Surrogate-model predictions

surrogate r²SCAN+rVV10 predicts that Cmcm CaTi2O4(001) on Pm-3m PdCu3(110) has a work of separation of 1.7 J/m².
surrogate r²SCAN+rVV10 predicts that cubic HfIr3 (100) with a cubic NdTe (100) overlayer has a work of separation of 3.1 J/m².
surrogate r²SCAN+rVV10 predicts that cubic HfMo2 (111) with a cubic TbMg (100) overlayer has a work of separation of 3.5 J/m².
surrogate r²SCAN+rVV10 predicts that P63/mmc NiSb(10-11) on Fm-3m ThP(100) has a work of separation of 2.2 J/m².
surrogate r²SCAN+rVV10 predicts that tetragonal Zr3Te (110) with a tetragonal Hf2Ge (211) overlayer has a work of separation of 3.6 J/m².
surrogate r²SCAN+rVV10 predicts that tetragonal TiAl (101) with a tetragonal Mo5Si3 (101) overlayer has a work of separation of 4.2 J/m².
surrogate r²SCAN+rVV10 gives Cmcm LaRh(010) on Fm-3m NiO(100) (remark: this method failed a lab check: work of separation) a work of separation of 1.2 J/m².
surrogate r²SCAN+rVV10 predicts that orthorhombic Mg2SiO4 (100) with a hexagonal Ti (10-10) overlayer (remark: this method failed a lab check: work of separation) has a work of separation of 2.1 J/m².
surrogate r²SCAN+rVV10 gives Pm-3m YZn(110) on C2/m MgMoO4(010) (remark: this method failed a lab check: work of separation) a work of separation of 0.7 J/m².
surrogate r²SCAN+rVV10 predicts that cubic PbSe (100) with an orthorhombic Zr3AlN (001) overlayer (remark: this method failed a lab check: work of separation) has a work of separation of 2 J/m².
surrogate r²SCAN+rVV10 gives cubic Li3NbO4 (110) with a cubic K2Te (110) overlayer a work of separation of 0.5 J/m².
surrogate r²SCAN+rVV10 gives P4/mbm Hf3Si2(110) on P-6m2 LiPd(0001) a work of separation of 4.3 J/m².
surrogate r²SCAN+rVV10 predicts that trigonal BiPO4 (10-10) with a hexagonal NbAu2 (10-11) overlayer (remark: this method failed a lab check: work of separation) has a work of separation of 1.3 J/m².
surrogate r²SCAN+rVV10 gives Pmmn Ag3Sn(001) on Cmcm ScGe2(010) a work of separation of 1.7 J/m².
surrogate r²SCAN+rVV10 gives P213 PdGa(111) on P63/mmc Ti(0001) a work of separation of 4 J/m².
surrogate r²SCAN+rVV10 predicts that trigonal Ti3O (0001) with a hexagonal NdGa2 (0001) overlayer has a work of separation of 3.1 J/m².
surrogate r²SCAN+rVV10 gives tetragonal Cu2ZnGeSe4 (101) with a cubic Au (110) overlayer (remark: this method failed a lab check: work of separation) a work of separation of 1.3 J/m².
surrogate r²SCAN+rVV10 predicts that I4/mcm TiSb2(101) on Fm-3m Ag(111) has a work of separation of 1.6 J/m².
surrogate r²SCAN+rVV10 predicts that tetragonal NiF2 (100) with a cubic Nb (100) overlayer (remark: this method failed a lab check: work of separation) has a work of separation of 1.3 J/m².
surrogate r²SCAN+rVV10 gives trigonal La2O2S (0001) with a cubic ThP (100) overlayer (remark: this method failed a lab check: work of separation) a work of separation of 1.1 J/m².
surrogate r²SCAN+rVV10 gives Pm-3n Nb3Ge(100) on C2/c LuNbO4(010) (remark: this method failed a lab check: work of separation) a work of separation of 1.7 J/m².
surrogate r²SCAN+rVV10 gives trigonal TiSe2 (0001) with a hexagonal Ti (10-11) overlayer a work of separation of 2.7 J/m².
surrogate r²SCAN+rVV10 gives cubic YPt2 (100) with a cubic LaCd (110) overlayer a work of separation of 2.6 J/m².
surrogate r²SCAN+rVV10 predicts that monoclinic HfS3 (001) with a cubic Cs2ZrCl6 (110) overlayer has a work of separation of 0.2 J/m².